Crystal & Symmetry & Functional & Abbe number \\
\hline
C10H10B2P4 & P21/m & ML-r²SCAN+rVV10 shifted to the HSE06 gap & 16.8 \\
trigonal LaMgZnPaN$_4$ & P3$_1$ & ML-r²SCAN with independent particles and HSE06's gap & 13.7 \\
Ba3Al2TiO8 & P21 & ML-r²SCAN shifted to the HSE06 gap & 42.7 \\
monoclinic Cs$_5$TaV$_4$S$_4$O$_{27}$ & C2/c & ML-r²SCAN shifted to the HSE06 gap & 27.0 \\
Y3NiO6 & Cmc21 & ML-r²SCAN+U shifted to the HSE06 gap & 10.7 \\
cubic NaTl$_2$AlF$_6$ & Fm$\bar{3}$m & ML-r²SCAN shifted to the HSE06 gap & 35.3 \\
orthorhombic K$_2$Sn$_2$O$_3$ & Pnma & ML-r²SCAN shifted to the HSE06 gap & 10.2 \\
monoclinic CsAgTeC$_2$O$_8$ & Cc & ML-r²SCAN shifted to the HSE06 gap & 32.0 \\
orthorhombic SrCoTi$_2$O$_6$ & Pmn2$_1$ & ML-r²SCAN+U shifted to the HSE06 gap & 15.3 \\
triclinic SbBaF$_5$ & P1 & ML-r²SCAN shifted to the HSE06 gap & 46.5 \\
monoclinic BaGaNbO$_5$ & C2/c & ML-r²SCAN shifted to the HSE06 gap & 27.1 \\
triclinic C$_6$H$_{14}$F$_4$N$_2$O$_2$Zr & P$\bar{1}$ & ML-r²SCAN+rVV10 shifted to the HSE06 gap & 55.1 \\